Values estimated by a neural network for possibly hypothetical materials (not first-principles results):

compound; space group; functional; energy of the lowest plasmon mode [eV]
TaZn; Pm-3m, cubic; ML-r2SCAN meta-GGA; 18
VIrB3; Cmcm, orthorhombic; ML-r2SCAN meta-GGA; 24
Ta5Ge; Cmmm, orthorhombic; ML-r2SCAN meta-GGA; 22
NbRhPt; Cmcm, orthorhombic; ML-r2SCAN meta-GGA; 12
Hf3Ti2Sn2C3; Immm, orthorhombic; ML-r2SCAN meta-GGA; 18
Sn4AsSe3; Imm2, orthorhombic; ML-r2SCAN+rVV10; 16
CaCuSb; P-6m2; ML-r2SCAN meta-GGA; 9
CrRh3Au2; P6/mmm, hexagonal; ML-r2SCAN meta-GGA; 13
Mg6Sn5; C2/m, monoclinic; ML-r2SCAN meta-GGA; 13
BaAu6Ge4; P1, triclinic; ML-r2SCAN meta-GGA; 12
CaAu9Bi2; R-3m, rhombohedral; ML-r2SCAN meta-GGA; 11
Cu3InTe4; P-43m, cubic; ML-r2SCAN meta-GGA; 3